V3CdP4BrO15 in P-1 | ML-r2SCAN+U | mean electron effective mass 18.1 m_e
CaCeCuTe2S in Cmcm | ML-r2SCAN | mean electron effective mass 0.65 m_e
CsTlSiSeS2 in C2/m | ML-r2SCAN+rVV10 | mean electron effective mass 1.11 m_e
Nd$_{3}$Au$_{3}$Sb$_{4}$ in I$\bar{4}$3d | ML-r2SCAN+rVV10 | mean electron effective mass 0.266 m_e
KMg$_{2}$(BO$_{3}$)Cl$_{2}$ in P$\bar{1}$ | ML-r2SCAN | mean electron effective mass 0.48 m_e
Ba4Li3Cr4AgSe12 in Cmcm | ML-r2SCAN | mean electron effective mass 2.22 m_e
NiGeF$_{6}$ in P$\bar{3}$1c | ML-r2SCAN+U | mean electron effective mass 14.4 m_e
In$_{2}$HfO$_{5}$ in P3m1 | ML-r2SCAN | mean electron effective mass 0.32 m_e